Surrogate-model predictions

Within ML-estimated HSE06, Be on Hf's site next to interstitial Cu in monoclinic HfO2 (space group P21/c) is found to have a binding energy (positive if they attract) (between neutral defects) of 7.19 eV.

A Ti–Se defect pair (Ti_Zr–Se_O) in ZrHfO₄ (space group Pc) (an ordered alloy) was studied in surrogate HSE06, where its binding energy (positive if they attract) (between neutral defects) equals 0.68 eV.

Interstitial Li next to interstitial N in 4H-SiC (space group P63mc) was studied in ML-predicted HSE06, where its binding energy (positive if they attract) (Li_i(+1) + N_i(-1) → Li_i–N_i(0)) equals 1.93 eV.

Sn on Si's site next to interstitial H in β-Si3N4 (space group P63/m) was studied in ML-HSE06, where its binding energy (positive if they attract) (Sn_Si(0) + H_i(+1) → Sn_Si–H_i(+1)) equals 0.1 eV.